BeSiN₂ (010) [Pna2₁]/InAs (110) [F4̄3m] stack
functional: ML-r2SCAN+rVV10
remark: this method failed a lab check
work per unit area to separate the interface into two free surfaces: 0.80 J/m^2

LiRhP2O7 (space group C2/m)
functional: ML-r2SCAN
rigidity modulus: 59 GPa

ScHfZr2N4 (space group P2/m), (110) surface
functional: ML-r2SCAN
work function Φ: 2.16 eV

Bi (0001)/MgWO₄ (010) stack
functional: ML-r2SCAN+rVV10 with HSE06 band edges
n-type Schottky barrier: 1.09 eV